The following values are all machine-learning estimates of the named functional's results, rather than calculations or measurements. Some random noise has been added.

Going by estimated HSE06, the Eb (> 0 is attractive) for neutral pair from neutral constituents for interstitial Fe next to interstitial S in 2H-WSe2 (P63/mmc) should be 1.2 eV.
Based on estimated HSE06, the binding energy (positive if they attract) (between neutral defects) for Li on Zr's site next to interstitial Cr in monoclinic ZrO2 (P21/c) is estimated at about 7.6 eV.
For the pair binding energy (neutral pair from neutral constituents, isolated defects minus complex) of a nearest-neighbor Sc$_{i}$–O$_{i}$ pair in rhombohedral AlLaO$_{3}$, estimated HSE06 yields about 5.32 eV.
Estimated HSE06 puts the binding energy (neutral defects, > 0 is attractive) for a pair made of a W dopant on a Sr site and a Ta dopant on a Ti site (W<sub>Sr</sub>–Ta<sub>Ti</sub>) in tetragonal strontium titanium trioxide at about 0.5 eV.
Turning to interstitial N next to interstitial Sc in Si2N2O (Cmc21), the estimated HSE06 binding energy of the complex for neutral pair from neutral constituents (positive means attraction) amounts to 4.8 eV.
Modelling interstitial Nb next to interstitial W in rutile SnO2 (P42/mnm) with estimated HSE06, one finds that the binding energy (neutral defects, positive means attraction) is about 0.66 eV.
Result for Sn on Ca's site next to interstitial C in CaF2 (Fm-3m), estimated HSE06 level, binding energy of the complex for neutral defects (> 0 is attractive): 4.40 eV.
For Cr on B's site next to Si on As's site in cubic BAs (F-43m), the estimated HSE06 binding energy Eb (energy released on pairing) for neutral pair from neutral constituents is 0.5 eV.
Using estimated HSE06, we find that the pair binding energy for neutral defects (> 0 is attractive) for the Ta-Al pair (Taᵢ–Alᵢ) in orthorhombic disilicon dinitride oxide (Si₂N₂O) (Cmc2₁) is 2.2 eV.
For the binding energy E_b (> 0 is attractive) for neutral defects of a vacancy of O next to interstitial Ni in rutile SnO2 (P42/mnm), estimated HSE06 yields 1.3 eV.
The estimated HSE06 value of the association energy for neutral pair from neutral constituents (positive means attraction) for C at an interstitial site paired with a Re-on-Mo substitution in 2H-MoS2 is 1.00 eV.
The estimated HSE06 association energy (energy released on pairing) for neutral defects for fluorine at an interstitial site next to sulfur at an interstitial site in cubic zinc(II) selenide is 1.11 eV.
Within the estimated HSE06 approximation, the pairing energy for neutral defects (positive if bound) for interstitial Mn next to interstitial W in zinc-blende ZnSe (F-43m) takes the value about 2.5 eV.
For Cu on W's site next to La on W's site in 2H-WS2 (P63/mmc), the binding energy (positive if they attract) (between neutral defects) expected from estimated HSE06 is 1.03 eV.
Checked the estimated HSE06 Eb (positive = bound) for neutral pair from neutral constituents for the H-Mo pair (Hᵢ–Mo_{W}) in 2H-WSe₂ and got 1.3 eV.
Estimated HSE06 puts the binding energy (positive if they attract) (between neutral defects) for Liᵢ–Mn_Hf in m-hafnium oxide at about 5.05 eV.
The estimated HSE06 association energy (positive if bound) for neutral defects for a N atom occupying a C lattice site adjacent to an interstitial Na atom in 4H-SiC is 1.5 eV.
Note that the estimated HSE06 binding energy (positive if they attract) (between neutral defects) for C_O–Sc_Cu in cuprite Cu2O is 1.4 eV.
